Estimated by a model fitted to DFT

| crystal | theory | remark | work of separation [J/m²] |
|---|---|---|---|
| LaMg(100) [Pm-3m] deposited on YGe(001) [Cmcm] | surrogate r²SCAN+rVV10 | - | 1.77 |
| LaSeF(0001) [P63/mmc] deposited on RbLuO2(10-14) [R-3m] | surrogate r²SCAN+rVV10 | - | 1.17 |
| Fm-3m Rh(111) on P42/mnm MgF2(100) | surrogate r²SCAN+rVV10 | this method failed a lab check: work of separation | 0.4 |
| LiO(0001) [P63/mmc] deposited on CaAl4O7(100) [C2/c] | surrogate r²SCAN+rVV10 | - | 1.17 |
| Rh2S3(001) [Pbcn] deposited on AlSb(110) [F-43m] | surrogate r²SCAN+rVV10 | - | 1.68 |
| Cr3C2(001) [Pnma] deposited on Ni3Ge(100) [Pm-3m] | surrogate r²SCAN+rVV10 | - | 5.42 |
| ReB2(10−10) with a W(110) overlayer | surrogate r²SCAN+rVV10 | this method has passed no lab check, and failed one on pairs that react | 5.8 |
| LiBr(110) [Fm-3m] deposited on Rh2O3(100) [Pbcn] | surrogate r²SCAN+rVV10 | - | 1.07 |
| ThNiSn(100) [F-43m] deposited on C(111) [Fd-3m] | surrogate r²SCAN+rVV10 | - | 3.97 |
| K2PtS2(011) [Immm] deposited on InSb(110) [F-43m] | surrogate r²SCAN+rVV10 | - | 0.24 |
| Pd(001) on Mo2N(100) (anti-anatase structure) | surrogate r²SCAN+rVV10 | this method has passed no lab check, and failed one on pairs that react | 3.72 |
| P42/mnm MoO2(100) on Pnma Ni2Si(001) | surrogate r²SCAN+rVV10 | - | 1.71 |
| ScB12(110) [Fm-3m] deposited on HfO2(110) [Fm-3m] | surrogate r²SCAN+rVV10 | this method failed a lab check: work of separation | 2.88 |
| YB2(10-11) [P6/mmm] deposited on LiF(100) [Fm-3m] | surrogate r²SCAN+rVV10 | this method failed a lab check: work of separation | 0.65 |
| CoGa(111) [Pm-3m] deposited on InSe(0001) [P63/mmc] | surrogate r²SCAN+rVV10 | this method failed a lab check: work of separation | 1.48 |
| NiAs(10-10) [P63/mmc] deposited on ZrSi2(021) [Cmcm] | surrogate r²SCAN+rVV10 | - | 1.86 |